Estimates from a network trained on simulations for possibly hypothetical materials

## bcc Cr, dilute solid solution of magnesium
ML-r²SCAN results
impurity solution energy relative to its pure element: 1.29 eV

## Pd3Te2 (Pnn2), (010) surface
ML-r²SCAN results
OH adsorption energy (r2SCAN): 0.94 eV

## TaF5 (Pnma)
ML-r2SCAN and r2SCAN+rVV10 results
static relative permittivity: 6.15

## Hf3InN (#14), (001) slab
ML-r²SCAN results
surface energy σ: 1.81 J/m^2